Q: What does ML-DFT-r2SCAN give for an Y12AlSi3Ir12(21-31) slab (space group R3m)?
A: The E_vac − EF is 3.24 eV.